A machine-learned model estimated all of the following values to approximate the stated functional; they are not calculations or measurements. Some random noise has been added.

Using surrogate r2SCAN, we find that the relaxed work of separation for Ta(110) in contact with N-ended ε-Fe2N-type Ta2N(-12-11) across an interface containing 8.8e14 O atoms per square centimetre (remark: not checked against measurements) is about 2.23 J/m².
With exchange and correlation described by surrogate HSE06, the association energy (energy released on pairing, with all species neutral) for interstitial Hf with a single O interstitial as its nearest neighbour in Si (Fd-3m) is 0.5 eV.
Within the surrogate HSE06 approximation, the neutral-pair binding energy (positive when the pair is more stable than its separate neutral parts) for the Sn-on-B substitution immediately neighbouring the Mg_B substitutional defect in zinc-blende BAs takes the value 1.72 eV.
The pairwise binding energy obtained with surrogate HSE06 for a pair of adjacent defects in zinc-blende ZnSe comprising the Y_Zn substitutional defect and an interstitial H atom (remark: all defects neutral) is 1.99 eV.
The relaxed work of separation (cost per unit area of detaching the film, with the impurity on the more favourable face) obtained with surrogate r2SCAN for LaPO4(010) (monazite structure) coated with Rh(111), with Cl at a dose of 5.8e14 cm^-2 at the boundary (remark: not checked against measurements) is about 0.16 J/m2.
Surrogate HSE06 predicts the defect-defect binding energy for the 1NN complex of Ca occupying one Si site with the Sc interstitial in Si (remark: all defects neutral) to be about 3.2 eV.
What does surrogate r2SCAN give for the bulk-to-interface transfer energy (dopant energy at the best interface site minus that in the semiconductor) of ScSn2 on Si(110) with a single N atom replacing Si at the interface (remark: an idealized interface)? -2.5 eV.
Modelling the Mo-on-W substitution next to one H atom in place of a host Se atom in monolayer WSe2 with surrogate HSE06, one finds that the defect-pair binding energy (all species neutral, positive for attraction) is 1.3 eV.
The surrogate HSE06 prediction for the pairwise binding energy of substitutional Br on the Si site next to Pt on the Ge sublattice in SiGe, ordered as zinc blende (the real alloy is random) (remark: all defects neutral) is about 2.00 eV.
Modelling the RuAl(110)/Si3N4(10-10) (β-silicon nitride structure) boundary decorated with S at a dose of 6.3e14 cm^-2 (remark: not checked against measurements) with surrogate r2SCAN, one finds that the relaxed separation energy per unit area is 0.4 J/m².
In surrogate r2SCAN, the segregation energy per atom (most stable interface position minus a position inside the semiconductor) associated with the ScCu2Ga/Ge(001) interface with Se on a host lattice site (remark: an idealized interface) is -2.9 eV.
Note that the surrogate HSE06 capture energy (drop in energy on adding one neutral interstitial to the neutral cluster) for Si (Fd-3m) containing an interstitial Mn atom attached to a vacancy decorated with four N on adjacent substitutional sites is 0.86 eV.
Note on the W(110)/niobium monoxide-type NbO(110) interface after the addition of C at 0.93 monolayer coverage (remark: this method has passed no lab check, and failed one on pairs that react): impurity-modified work of separation with surrogate r2SCAN+rVV10 is about 3.55 J/m2.
Modelling the Ta(110)-on-MoN(10-10) (δ-MoN structure) interface carrying N at an areal density of 4.7 nm^-2 (remark: this method has passed no lab check, and failed one on pairs that react) with surrogate r2SCAN+rVV10, one finds that the work of separation (relaxed, with the impurity staying on whichever surface gives the lower energy) is 2.17 J/m².
Surrogate HSE06 | the PSeV cluster in Ge (Fd-3m) | vacancy-dopant cluster binding energy (amount by which the neutral cluster lies below all its isolated neutral parts) | 3.8 eV
Surrogate HSE06 puts the binding energy (separated minus paired, all defects neutral) for a single H interstitial adjacent to one Hf atom in an interstitial position in SiGe at 1.7 eV.
The surrogate HSE06 number for the interstitial-to-cluster binding energy of interstitial Pt trapped by a vacancy with three Ga on neighbouring lattice sites in Ge (remark: all defects neutral) is 3.9 eV.
